Surrogate-model predictions

ML-predicted r2SCAN+rVV10 gives a tetragonal TiAl(101)/cubic TaIr3(110) stack a separation work of 5.26 J m-2.

ML-predicted r2SCAN+rVV10 gives Fm-3m Pd(100) on Fm-3m Co2MnAl(111) a separation work of 4.73 J m-2.